RhTe₂/1L PbI₂; ML-r2SCAN+rVV10; unrelaxed work of separation: 0.2 J/m²
Sn(101)/1L PtS₂; ML-r2SCAN+rVV10; unrelaxed work of separation: 0.5 J/m²
PtTe/1L PtSe₂; ML-r2SCAN+rVV10; unrelaxed work of separation: 0.4 J/m²
CoSi₂(111)/1L GaSe; ML-r2SCAN+rVV10; unrelaxed work of separation: 0.3 J/m²
HfN(100)/1L WS₂; ML-r2SCAN+rVV10; unrelaxed work of separation: 1.3 J/m²
monolayer BiOCl on ZrSiSe; ML-r2SCAN+rVV10; unrelaxed work of separation: 0.2 J/m²
Y(0001)/1L GaTe; ML-r2SCAN+rVV10; unrelaxed work of separation: 3.0 J/m²
monolayer GeSe on Cu3Au(111); ML-r2SCAN+rVV10; unrelaxed work of separation: 1.1 J/m²
HfSiS/1L MoSe₂; ML-r2SCAN+rVV10; unrelaxed work of separation: 0.3 J/m²
Sn(101)/1L MoSi₂N₄; ML-r2SCAN+rVV10; unrelaxed work of separation: 0.3 J/m²
TaN(100)/1L GaTe; ML-r2SCAN+rVV10; unrelaxed work of separation: 1.3 J/m²
Sb(0001)/1L Bi₂Te₃; ML-r2SCAN+rVV10; unrelaxed work of separation: 0.3 J/m²